Estimated by a model fitted to DFT

When RbYS2(11-20) (R-3m) grown on AcCl3(10-10) (P6_3/m) is calculated with surrogate r2SCAN+rVV10, the ideal work of separation is 0.47 J/m^2. When MgF2(101) (P4_2/mnm) grown on Li2Te(111) (Fm-3m) is calculated with surrogate r2SCAN+rVV10, the ideal work of separation is 0.44 J/m^2. When Fm-3m SrS(100) on P-421m BaS3(100) is calculated with surrogate r2SCAN+rVV10, the ideal work of separation is 0.44 J/m^2. When KNdS2(0001) (R-3m) grown on Ba2ZnSb2(010) (Ibam) is calculated with surrogate r2SCAN+rVV10, the ideal work of separation is 0.33 J/m^2. We ran surrogate r2SCAN+rVV10 on Pm-3m Cu3Au(110) on Fm-3m PtIn2(111) and found that its ideal work of separation is 2.33 J/m^2. We ran surrogate r2SCAN+rVV10 on a CuAu(101)/LaOCl(001) stack (remark: this method failed a lab check: a work of adhesion's change between two substrates) and found that its ideal work of separation is 0.46 J/m^2. When CuInSe2(103) (I-42d) grown on KAuO2(001) (Pmmm) is calculated with surrogate r2SCAN+rVV10, the ideal work of separation is 0.36 J/m^2. When Mg(0001) (P6_3/mmc) grown on Ca4As2O(101) (I4/mmm) is calculated with surrogate r2SCAN+rVV10 (remark: this method failed a lab check: work of separation), the ideal work of separation is 0.83 J/m^2. When WP2(021) (Cmc2_1) grown on CoB(001) (Pnma) is calculated with surrogate r2SCAN+rVV10, the ideal work of separation is 3.21 J/m^2. We ran surrogate r2SCAN+rVV10 on YRh2(111) (Fd-3m) grown on W5Si3(101) (I4/mcm) and found that its ideal work of separation is 4.29 J/m^2. We ran surrogate r2SCAN+rVV10 on Bi2Te3(0001) (R-3m) grown on Pb2OClF(111) (Cmme) and found that its ideal work of separation is 0.25 J/m^2. When a Pt3Sn(111)/BaO(110) stack is calculated with surrogate r2SCAN+rVV10 (remark: this method failed a lab check: a work of adhesion's change between two substrates), the ideal work of separation is 1.2 J/m^2.